Neural-network predictions (not calculations):

We ran ML-r2SCAN+rVV10 on a-(HfO2)0.684(Nb2O5)0.263(Al2O3)0.053 (remark: a learned potential made the glass) and found that its density ρ is 6.81 g/cm3. When a (100)-oriented NaBiTe2 surface (space group Fd-3m, #227) is calculated with ML-r2SCAN, the E_vac − E_VBM is 5.07 eV. We ran ML-r2SCAN+rVV10 on a BaCu2O2(001)/LaH2(111) stack (remark: this method failed a lab check) and found that its W_sep is 1.52 J/m². When Ag and Co on each other's sites in HoCo2Ag9Sb (space group P-6m2, #187) (charge: 0) is calculated with ML-r2SCAN, the formation energy of a close antisite pair is -0.11 eV. When Y4SiSeS2 (space group P2/m, #10) is calculated with ML-r2SCAN, the bulk modulus B is 83 GPa. When the V(O)^0 defect in Al2MoO6 (space group Pbcn, #60) (O-rich) is calculated with ML-r2SCAN+U, the formation enthalpy is 3.85 eV. We ran ML-r2SCAN+U on U7O18(PO4)2 (space group P321) and found that its static dielectric constant ε_0 is 11.3. We ran ML-r2SCAN on TlScHf3N5 (space group R3m, #160) and found that its bulk modulus B is 172 GPa. We ran ML-r2SCAN+U on Pa3Ti6Ge7Br3Cl14 (space group P1) and found that its hole effective mass is 3.7 m_0. When V5In3Bi2F20 (space group C2/m, #12) is calculated with ML-HSE06, the clamped-ion dielectric permittivity ε(∞) is 3.28. When Be12Sb4O21 (space group P3, #143) is calculated with ML-r2SCAN, the G is 97 GPa. We ran ML-r2SCAN on a (311)-oriented YAuZnIn surface (space group F-43m, #216) and found that its surface energy σ is 0.98 J/m². We ran ML-r2SCAN+rVV10 on amorphous Ga39N36Si25 oxide (remark: a learned potential made the glass) and found that its ΔE_f is -2.03 eV per atom. When TaAlAsP (space group P3m1) is calculated with ML-r2SCAN+rVV10, the formation energy is -0.54 eV per atom. We ran ML-r2SCAN on LaY3MgSc3Pt4 (space group Cm, #8) and found that its ω_p is 2.07 eV. We ran ML-r2SCAN+U+rVV10 and HSE06 on RbCdBr3 (space group P6_3cm, #185) and found that its clamped-ion dielectric permittivity ε(∞) is 3.20. When Ta3CS3 (space group P21/m) is calculated with ML-HSE06, the estimated band gap is 0.00 eV. We ran ML-r2SCAN+rVV10 on Fr2Rb3As2PdAu5 (space group P2_1/m, #11) and found that its formation energy is -0.45 eV per atom. When HfTi2PtCu3Au4 (space group Pm) is calculated with ML-r2SCAN, the ω_p is 2.89 eV. When Pd(001) on B-ended VB2(0001) (aluminium diboride structure) is calculated with ML-r2SCAN+rVV10 (remark: this method failed a lab check), the W_sep is 4.21 J/m². When Zr4WC4 (space group I4/m, #87) is calculated with ML-PBEsol, the bulk modulus B is 217 GPa. When a neutral Se vacancy in Al2Mo3Se12 (space group P-421m) (Se-rich) is calculated with ML-r2SCAN, the formation enthalpy is 1.91 eV. When RbCaNb3In2Cl12 (space group P-1, #2) is calculated with ML-r2SCAN, the estimated band gap is 1.31 eV. We ran an ML model of a learned potential on a-Ge7Si5As48Se40 (at.%) and found that its density ρ is 4.17 g/cm3. When a (010)-oriented CaZr7Al15Ge surface (space group Pmm2, #25) is calculated with ML-r2SCAN, the workfunction is 3.64 eV. When K3AgSi3Se8 (space group P4/nbm, #125) is calculated with ML-r2SCAN+rVV10, the bulk modulus B is 21.9 GPa. When Ta2AlC(0001)/KI(100) is calculated with ML-r2SCAN+rVV10 with HSE06 band edges (remark: this method failed a lab check), the Φ_Bn is 0.87 eV. We ran ML-r2SCAN on the interface between V3Sb and HfO2 (remark: a learned potential made the glass) and found that its unrelaxed interfacial separation energy per unit area is 1.11 J/m². When the (111) surface of Ag18MnN6Si5O18 (space group P1) is calculated with ML-r2SCAN, the surface energy σ is 0.64 J/m². When ScB2 on 4H-SiC(0001) is calculated with ML-r2SCAN, the specific interface energy γ_i is 0.75 J/m². When AcCuIrO5 (space group I4) is calculated with ML-r2SCAN, the estimated band gap is 0.08 eV. When amorphous Si50Zn22Ca14P14 oxide is calculated with ML-r2SCAN (remark: a learned potential made the glass), the dielectric constant κ (static) is 6.46.